Task: estimate the ML-r2SCAN with HSE06 band edges result for Nb3Ir on GaAs(001) (remark: this method failed a lab check).
Answer: electron barrier 0.58 eV

Q: What does ML-DFT-r2SCAN give for LaGaN2 [P212121]?
A: The static dielectric constant is 25.2.

Q: What does ML-HSE06+SOC give for the SiGe (Ge content 31.25%)/In₀.₂₅Ga₀.₇₅P₀.₅Sb₀.₅ heterojunction grown on Ge(110) (remark: this method failed a lab check)?
A: The hole barrier from the first layer into the second is -0.40 eV.

Task: estimate the ML-DD-RSH-CAM result for a vacancy on the O sublattice in ordered Mg₀.₅Zn₀.₅O [#156] (remark: further charges may be stable).
Answer: transition level above valence band (+1/0) 3.50 eV

Q: What does ML-r2SCAN with HSE06 band edges give for ScPt3 on Si(111), with segregated Pt (remark: this method failed a lab check)?
A: The electron barrier is 0.66 eV.

Task: estimate the ML-DFT-r2SCAN result for LaHfSbO₆(101̄0) [#163] (from the bulk band edges).
Answer: ionization potential 6.59 eV

Task: estimate the ML-DFT-r2SCAN result for Zn₃Sb₂P₄ [#2].
Answer: hole mass 0.38 m_e

Task: estimate the ML-DFT-r2SCAN result for Y5IrP6 [C2/m].
Answer: bulk modulus 99 GPa

Task: estimate the ML-r2SCAN+rVV10 result for cubic ZrN (100) on top of orthorhombic Sc₂Te₃ (001) (remark: this method failed a lab check).
Answer: work of separation 1.05 J/m²

Task: estimate the ML-r2SCAN+rVV10 with HSE06 band edges result for orthorhombic LaYO₃ (001) on α-SeO₂ (100).
Answer: valence offset (film less substrate) 0.71 eV

Task: estimate the ML-DFT-HSE06 result for Se vacancy in CuMg2AlSe4 [I-42m] (remark: further charges may be stable).
Answer: transition level above valence band (0/-1) 2.52 eV

Q: What does ML-DFT-r2SCAN give for Ta₁₉Fe₃Sb₄ [#124] (remark: without LO-TO splitting)?
A: The highest zone-center phonon is 274 cm-1.